Approximate values from a learned model for real and hypothetical materials (not first-principles results):

[ML-r2SCAN+rVV10] tetragonal NbP(001) deposited on tetragonal LaOF(001) (remark: this method failed a lab check): work of separation = 1.71 J/m2
[ML-r2SCAN+rVV10] TaFeTe₃ homobilayer (remark: this method failed a lab check): work of separation = 0.334 J/m2